Learned estimates of DFT results for known or invented materials (not calculations).

ML-DFT (r2SCAN) run on Ta6NiPd (Pm-3, No. 200) finished: Drude plasma energy ħΩ_p = 3.14 eV
ML-DFT (r2SCAN) run on MgPtSn3 (C2/m, No. 12) finished: Drude plasma energy ħΩ_p = 4.30 eV
ML-DFT (r2SCAN) run on Hf2CrN2 (I4/mmm, No. 139) finished: Drude plasma energy ħΩ_p = 4.38 eV
ML-r²SCAN+rVV10 run on Y2AlBi (Cmcm, No. 63) finished: Drude plasma energy ħΩ_p = 2.21 eV
ML-DFT (r2SCAN) run on ScRu (Pm-3m, No. 221) finished: Drude plasma energy ħΩ_p = 7.58 eV
ML-DFT (r2SCAN) run on Ni2HfAl (P63/mmc) finished: Drude plasma energy ħΩ_p = 4.37 eV
ML-DFT (r2SCAN) run on CoTi2S4 (Fd-3m, No. 227) finished: Drude plasma energy ħΩ_p = 1.51 eV
ML-DFT (r2SCAN) run on LaY2Pt9 (R-3m, No. 166) finished: Drude plasma energy ħΩ_p = 3.24 eV